Surrogate-model predictions

estimated HSE06 run on β-gallia, vacancy–nickel complex (V_O–Ni_i) finished: binding energy Eb (V_O⁰ + Ni_i⁺¹ → (V_O-Ni_i)⁺¹, positive if bound) = 0.61 eV
ML-predicted HSE06 run on monoclinic ZrO2 [P21/c], interstitial Fe next to interstitial Li finished: binding energy Eb (Fe_i⁰ + Li_i⁺¹ → (Fe_i-Li_i)⁺¹, positive if bound) = 0.22 eV
ML-predicted HSE06 run on wurtzite GaN [P63mc], P on N's site next to interstitial Fe finished: binding energy Eb (P_N⁰ + Fe_i⁺¹ → (P_N-Fe_i)⁺¹, positive if bound) = 0.22 eV
estimated HSE06 run on ordered Hf0.5Zr0.5O2 [#7], lithium–sodium complex (Li_Zr–Na_Zr), ordered alloy (remark: shallow levels aren't counted) finished: trap level Et − Ev (0/-1) = 0.98 eV
estimated HSE06 run on HfO2 [Pca21], Fe on Hf's site next to K on Hf's site finished: binding energy Eb (Fe_Hf⁻¹ + K_Hf⁻² → (Fe_Hf-K_Hf)⁻³, positive if bound) = 0.55 eV
ML-predicted r2SCAN run on gallium(III) phosphide (GaP) [#216], diffusion of gallium-site strontium via gallium vacancies, zinc-blende, q = -4 finished: migration barrier = 2.4 eV
ML-estimated HSE06 run on 4H-SiC [P63mc], F on C's site next to interstitial K finished: binding energy Eb (F_C⁺¹ + K_i⁺¹ → (F_C-K_i)⁺², positive if bound) = 0.38 eV
ML-HSE06 run on corundum (aluminium oxide), arsenic–nitrogen complex (As_O–N_O) (remark: shallow levels aren't counted) finished: trap level Et − Ev (+2/+1) = 2.33 eV
ML-estimated HSE06 run on c-silicon, hydrogen–manganese complex (H_Si–Mn_i) finished: binding energy Eb (Fermi energy at the conduction band edge, positive if bound) = 1.66 eV
estimated HSE06 run on diamond-cubic germanium, iodine–silicon complex (I_Ge–Si_Ge) finished: binding energy Eb (neutral pair from neutral constituents, positive if bound) = 0.16 eV
ML-HSE06 run on IGZO (InGaZnO4) [#10], magnesium–rhenium complex (Mg_Zn–Re_Ga), ordered alloy (remark: shallow levels aren't counted) finished: trap depth Ec − Et (+4/+3) = 1.75 eV
surrogate HSE06 run on alpha-quartz silicon dioxide [#154], magnesium–phosphorus complex (Mg_Si–P_O) finished: binding energy Eb (Mg_Si⁻² + P_O⁻¹ → (Mg_Si-P_O)⁻³, positive if bound) = -1.34 eV